Machine-learning estimates, not calculations

monoclinic HfO2, F_i-K_i complex
functional: ML-predicted HSE06
complex binding energy, F_i(-1) + K_i(+1) → F_i–K_i(0): 0.68 eV

diamond cubic Si in Fd-3m, nearest-neighbor pair of a cobalt interstitial and arsenic at a silicon site
functional: ML-estimated HSE06
binding energy for all-neutral constituents: 0.22 eV